Provenance: each value below was estimated by a machine-learned model emulating the named method, and none was calculated or measured. Some random noise has been added.

Density functional theory with surrogate r2SCAN+rVV10 puts the work of separation (relaxed separated slabs minus the joined interface, per unit area, with the impurity on its preferred side) for the interface between Cu(111) and NaTaO3(010) (orthorhombic perovskite structure) containing 1.1e15 atoms/cm² of H (remark: this method failed a lab check: a work of adhesion's change between two substrates) at 0.7 J/m2.
Estimated binding energy (separated minus paired, all defects neutral) for Ba at a site normally held by Ge paired with an extra Na atom between lattice sites at nearest-neighbour distance in Ge (Fd-3m) (surrogate HSE06): about 1.5 eV.
[surrogate r2SCAN+rVV10] The impurity-modified work of separation for Sb(0001) deposited over a sheet density of 6.9e14 F atoms per cm² on B-ended aluminium diboride-type HfB2(0001) (remark: this method has passed no lab check, and failed one on pairs that react) is 0.7 J/m².
Surrogate HSE06 | SiGe, ordered as zinc blende (the real alloy is random) containing Y on the Ge sublattice and substitutional Sr on the Si site as nearest neighbours | neutral-pair binding energy (positive when the pair is more stable than its separate neutral parts) | 2.0 eV
